# Learned estimates of DFT results for materials that may not exist (not calculations)

Calculations on Ce2Bi2O7 [P2_1/c] with ML-r2SCAN+U yield a distance to the next conduction band of its spin of 0.00 eV.
Calculations on Co8GaO4(PO4)3F4 [I4mm] with ML-r²SCAN yield a distance to the next conduction band of its spin of 0.02 eV.